Q: What does ML-HSE give for SiB2As2SeS6 in Cmce?
A: The high-frequency dielectric constant is 5.31.

Q: What does ML-r²SCAN give for a neutral Cs vacancy in CsHf2O3N in P-1 (Cs-rich)?
A: The energy of formation is 3.63 eV.